According to ML-HSE06 + SOC, the junction between Ge$_{1-x}$Sn$_x$ (x = 0.0625) and Si$_{1-x}$Ge$_x$ (x = 0.625) on Ge(001) (remark: this method failed a lab check) has a band offset VBM(first layer) − VBM(second layer) of 0.35 eV.
At the ML-r²SCAN level, crystalline WZn on amorphous HfO2 with 4.5 O/nm² between them (remark: a learned potential made the glass) shows an unrelaxed work of separation of 2.91 J m-2.
According to ML-r²SCAN, largely disordered BiHf in contact with amorphous HfO$_2$, with 2 interfacial O atoms per nm² (remark: a learned potential made the glass; this method failed a lab check) has an effective work function (EWF) of 3.56 eV.
According to ML-r²SCAN, Y$_4$Ni$_4$In in #12 has a K$_0$ of 85 GPa.
At the ML-r²SCAN level, NdBa$_2$O$_4$Cl in #123 (T/K = 300) shows a lattice thermal conductivity without isotope scattering of 2.09 W m-1 K-1.
At the ML-r2SCAN+rVV10 with HSE06 band edges level, a S-site vacancy (V$_{S}$) in MnSb$_2$S$_4$ in #12 (at the chemical potential limit most favorable to the defect) (remark: further charges may be stable) shows a formation energy for E$_F$ in the middle of the band gap of 1.17 eV.
According to ML-r2SCAN+rVV10, amorphous In80Ge15Hf5 oxide (remark: a learned potential made the glass) has a modulus of elasticity of 106 GPa.
At the ML-r²SCAN level, Sb$_2$Pd$_{19}$Se$_2$S$_{15}$ in #146 shows a rigidity modulus of 28.8 GPa.
According to ML-r²SCAN, a dilute solid solution of copper in iron in #229 has a solution energy relative to the elemental solute of 0.71 eV.
At the ML-r²SCAN level, a neutral C-site vacancy (V$_{C}$) in tantalum hemicarbide in #129 (carbon chemical potential at its upper limit) shows a ΔE$_f$ of 2.54 eV.
According to ML-r2SCAN on a learned potential's paths, migration of the Ca interstitial in γ-calcium orthogermanate (ion charge: 2, path: the easiest) has a migration energy barrier of 0.55 eV.
At the ML-r2SCAN+rVV10 level, Sn(100) bonded to rock salt-structured KCl(110) (remark: this method failed a lab check) shows an interfacial cleavage energy of 0.26 J m-2.